Crystal & Symmetry & Case & Functional & Surface formation energy [J/m^2] \\
\hline
Ag2Al3 & P-3m1 & (0001) surface & ML-DFT-r2SCAN & 0.8 \\